InP covered by PTaO$_{5}$; ML-r²SCAN with hybrid band edges (remark: a learned potential made the glass; this method failed a lab check); conduction-band edge of PTaO$_{5}$ above that of InP: 2.35 eV
amorphous Ta0.6Zr0.4O2.3 on monolayer MoS2; ML-r²SCAN with hybrid band edges (remark: a learned potential made the glass; this method failed a lab check); conduction-band edge of Ta$_{0.6}$Zr$_{0.4}$O$_{2.3}$ above that of MoS$_{2}$: 1.35 eV
amorphous Ti2Ta2O9 on InGaP2; ML-r²SCAN with hybrid band edges (remark: a learned potential made the glass; this method failed a lab check); conduction-band edge of Ti$_{2}$Ta$_{2}$O$_{9}$ above that of InGaP$_{2}$: 0.89 eV
amorphous ZnO on 4H-SiC; ML-r²SCAN with hybrid band edges (remark: a learned potential made the glass; this method failed a lab check); conduction-band edge of ZnO above that of 4H-SiC: -1.85 eV
amorphous Ca0.7Ti0.3O1.3 on Si; ML-r²SCAN with hybrid band edges, after melting in r²SCAN (remark: this method failed a lab check); conduction-band edge of Ca$_{0.7}$Ti$_{0.3}$O$_{1.3}$ above that of Si: 1.33 eV
4H-SiC covered by TbN$_{0.39}$O$_{0.91}$; ML-r²SCAN with hybrid band edges (remark: a learned potential made the glass; this method failed a lab check; 4f levels left out); conduction-band edge of Tb$_{1}$O$_{0.91}$N$_{0.39}$ above that of 4H-SiC: -0.46 eV
amorphous Ti0.7Zr0.3O2 on InAlAs2; ML-r²SCAN with hybrid band edges (remark: a learned potential made the glass; this method failed a lab check); conduction-band edge of Ti$_{0.7}$Zr$_{0.3}$O$_{2}$ above that of InAlAs$_{2}$: 0.55 eV
GaN covered by Hf$_{0.8}$B$_{0.2}$O$_{1.63}$N$_{0.18}$; ML-r²SCAN with hybrid band edges (remark: a learned potential made the glass; this method failed a lab check); conduction-band edge of Hf$_{0.8}$B$_{0.2}$O$_{1.63}$N$_{0.18}$ above that of GaN: 1.91 eV
Si covered by Be$_{0.5}$Ti$_{0.5}$O$_{1.29}$N$_{0.14}$; ML-r²SCAN with hybrid band edges (remark: a learned potential made the glass; this method failed a lab check); conduction-band edge of Be$_{0.5}$Ti$_{0.5}$O$_{1.29}$N$_{0.14}$ above that of Si: 0.28 eV
MoSe$_{2}$ monolayer covered by Si$_{0.3}$Sn$_{0.7}$O$_{2}$; ML-r²SCAN with hybrid band edges (remark: a learned potential made the glass; this method failed a lab check); conduction-band edge of Sn$_{0.7}$Si$_{0.3}$O$_{2}$ above that of MoSe$_{2}$: -1.11 eV
amorphous Pr0.6Zr0.4O1.7 on 4H-SiC; ML-r²SCAN with hybrid band edges (remark: a learned potential made the glass; this method failed a lab check; 4f levels left out); conduction-band edge of Pr$_{0.6}$Zr$_{0.4}$O$_{1.7}$ above that of 4H-SiC: 0.20 eV
a-DyO1.29N0.14/1L-MoTe2; ML-r²SCAN with hybrid band edges (remark: a learned potential made the glass; this method failed a lab check; 4f levels left out); conduction-band edge of Dy$_{1}$O$_{1.29}$N$_{0.14}$ above that of MoTe$_{2}$: 2.58 eV
amorphous Si0.6Hf0.4O1.45N0.36 on SiGe; ML-r²SCAN with hybrid band edges (remark: a learned potential made the glass; this method failed a lab check); conduction-band edge of Si$_{0.6}$Hf$_{0.4}$O$_{1.45}$N$_{0.36}$ above that of SiGe: 2.38 eV
amorphous Ti0.8Lu0.2O1.9 on InAs; ML-r²SCAN with hybrid band edges (remark: a learned potential made the glass; this method failed a lab check); conduction-band edge of Ti$_{0.8}$Lu$_{0.2}$O$_{1.9}$ above that of InAs: 2.12 eV
Ge$_{7}$Sn covered by Dy$_{2}$O$_{3}$; ML-r²SCAN with hybrid band edges (remark: a learned potential made the glass; this method failed a lab check; 4f levels left out); conduction-band edge of Dy$_{2}$O$_{3}$ above that of Ge$_{7}$Sn: 2.78 eV
4H-SiC covered by Al$_{0.5}$Hf$_{0.5}$O$_{1.07}$N$_{0.46}$; ML-r²SCAN with hybrid band edges (remark: a learned potential made the glass; this method failed a lab check); conduction-band edge of Al$_{0.5}$Hf$_{0.5}$O$_{1.07}$N$_{0.46}$ above that of 4H-SiC: 0.49 eV
GaN covered by Al$_{0.5}$P$_{0.5}$O$_{1.45}$N$_{0.36}$; ML-r²SCAN with hybrid band edges (remark: a learned potential made the glass; this method failed a lab check); conduction-band edge of Al$_{0.5}$P$_{0.5}$O$_{1.45}$N$_{0.36}$ above that of GaN: 3.69 eV
AlGaAs$_{2}$ covered by Ta$_{0.9}$Nb$_{0.1}$O$_{2.5}$; ML-r²SCAN with hybrid band edges (remark: a learned potential made the glass; this method failed a lab check); conduction-band edge of Ta$_{0.9}$Nb$_{0.1}$O$_{2.5}$ above that of AlGaAs$_{2}$: 0.26 eV
WS$_{2}$ monolayer covered by Si$_{0.5}$Ta$_{0.5}$O$_{1.93}$N$_{0.21}$; ML-r²SCAN with hybrid band edges (remark: a learned potential made the glass; this method failed a lab check); conduction-band edge of Si$_{0.5}$Ta$_{0.5}$O$_{1.93}$N$_{0.21}$ above that of WS$_{2}$: 0.92 eV
SiGe$_{3}$ covered by Ga$_{0.8}$Ti$_{0.2}$O$_{1.16}$Sn$_{0.29}$; ML-r²SCAN with hybrid band edges (remark: a learned potential made the glass; this method failed a lab check); conduction-band edge of Ga$_{0.8}$Ti$_{0.2}$O$_{1.16}$Sn$_{0.29}$ above that of SiGe$_{3}$: 0.50 eV
4H-SiC covered by Tm$_{0.5}$B$_{0.5}$O$_{0.33}$N$_{0.78}$; ML-r²SCAN with hybrid band edges (remark: a learned potential made the glass; this method failed a lab check; 4f levels left out); conduction-band edge of Tm$_{0.5}$B$_{0.5}$O$_{0.33}$N$_{0.78}$ above that of 4H-SiC: 0.45 eV
Si covered by Ga$_{0.6}$Be$_{0.4}$O$_{0.79}$N$_{0.34}$; ML-r²SCAN with hybrid band edges (remark: a learned potential made the glass; this method failed a lab check); conduction-band edge of Ga$_{0.6}$Be$_{0.4}$O$_{0.79}$N$_{0.34}$ above that of Si: 0.24 eV
3C-SiC covered by Zr$_{0.6}$Ta$_{0.4}$O$_{2.2}$; ML-r²SCAN with hybrid band edges (remark: a learned potential made the glass; this method failed a lab check); conduction-band edge of Zr$_{0.6}$Ta$_{0.4}$O$_{2.2}$ above that of 3C-SiC: 1.62 eV
WS$_{2}$ monolayer covered by Sc$_{0.5}$Mg$_{0.5}$O$_{0.91}$N$_{0.23}$; ML-r²SCAN with hybrid band edges (remark: a learned potential made the glass; this method failed a lab check); conduction-band edge of Sc$_{0.5}$Mg$_{0.5}$O$_{0.91}$N$_{0.23}$ above that of WS$_{2}$: 2.52 eV
WS$_{2}$ monolayer covered by Zr$_{0.6}$Nd$_{0.4}$O$_{1.8}$; ML-r²SCAN with hybrid band edges (remark: a learned potential made the glass; this method failed a lab check; 4f levels left out); conduction-band edge of Zr$_{0.6}$Nd$_{0.4}$O$_{1.8}$ above that of WS$_{2}$: 2.58 eV
GaSb covered by Hf$_{0.7}$Al$_{0.3}$O$_{1.85}$; ML-r²SCAN with hybrid band edges (remark: a learned potential made the glass; this method failed a lab check); conduction-band edge of Hf$_{0.7}$Al$_{0.3}$O$_{1.85}$ above that of GaSb: 2.44 eV
amorphous Sc0.5Ta0.5O1.45N0.36 on GaN; ML-r²SCAN with hybrid band edges (remark: a learned potential made the glass; this method failed a lab check); conduction-band edge of Sc$_{0.5}$Ta$_{0.5}$O$_{1.45}$N$_{0.36}$ above that of GaN: 1.04 eV
GaP covered by Mg$_{0.6}$Al$_{0.4}$O$_{1.2}$; ML-r²SCAN with hybrid band edges (remark: a learned potential made the glass; this method failed a lab check); conduction-band edge of Mg$_{0.6}$Al$_{0.4}$O$_{1.2}$ above that of GaP: 1.32 eV
amorphous Al0.5Ta0.5O1.45N0.36 on 4H-SiC; ML-r²SCAN with hybrid band edges (remark: a learned potential made the glass; this method failed a lab check); conduction-band edge of Al$_{0.5}$Ta$_{0.5}$O$_{1.45}$N$_{0.36}$ above that of 4H-SiC: 0.10 eV
AlGaAs$_{2}$ covered by Zr$_{0.9}$Si$_{0.1}$O$_{1.71}$N$_{0.19}$; ML-r²SCAN with hybrid band edges (remark: a learned potential made the glass; this method failed a lab check); conduction-band edge of Zr$_{0.9}$Si$_{0.1}$O$_{1.71}$N$_{0.19}$ above that of AlGaAs$_{2}$: 0.71 eV
Ga$_{2}$AsP covered by NbN$_{0.65}$O$_{1.52}$; ML-r²SCAN with hybrid band edges (remark: a learned potential made the glass; this method failed a lab check); conduction-band edge of Nb$_{1}$O$_{1.52}$N$_{0.65}$ above that of Ga$_{2}$AsP: -0.20 eV
GaN covered by Ge$_{0.9}$Al$_{0.1}$O$_{1.95}$; ML-r²SCAN with hybrid band edges (remark: a learned potential made the glass; this method failed a lab check); conduction-band edge of Ge$_{0.9}$Al$_{0.1}$O$_{1.95}$ above that of GaN: 1.10 eV